# Values estimated by a neural network for possibly hypothetical materials (not simulated directly)

Formula; Space group; Theory; G [GPa]
monoclinic C12H10Br2Se2; P2_1; ML-r2SCAN+rVV10; 5